# Learned estimates of DFT results for materials that may not exist (not first-principles results)

Task: estimate the ML-r²SCAN with HSE06 band edges result for Au on Te's site in CaTe [Fm-3m] (in the growth that favours it most) (remark: further charges may be stable).
Answer: formation energy with Fermi level at valence band top (charge 0) 1.55 eV